Estimates, from a fitted model

# ML-estimated average volume per atom [Å³ per atom]
Mg2MnTaO6: 10.6
Nb11Ni2Te8: 21
AsCo0.15Pd2.85Tm (Pm-3m): 16.7
InCr(AlO3)2: 10.0
Cs2Ge4H2N4NiO: 17.3
BrH10NOSn3: 14.4
Br3O13TlV2: 15.3
Ga2Mg2N4Sr: 12.8
AsAuCu3NiSe3: 17.9
BaLi3Mg2P3: 20
Ga4S8Zn: 21
Gd2InSn2: 26
InH6C6S2N2Cl2: 13.9
BiNbO3: 14.2
CoCu3GaMo2O12: 12.5
LiO5P2: 11.9
AsH2LiSe6Zn2: 22
K3RbC4SN2O2: 20
Ir3Sm: 17.6
LaCdNi (Pnma): 22
Rb3As2H10CCl2O11 (P-1): 13.6
Bi0.92Sn0.08: 33
Na2O3Pd (C2/c): 11.1
BBaKO3: 15.9
YB0.18Rh3C0.82: 14.1
B7CoMn3: 7.8
CIN3Nd2 (Cmmm): 19.9
B2Fe3Hf6O6: 11.8
MgSn2: 25
Co5H6O18P6: 11.1
H4O8PTa3: 11.0
Ba4F4Mn3S6: 21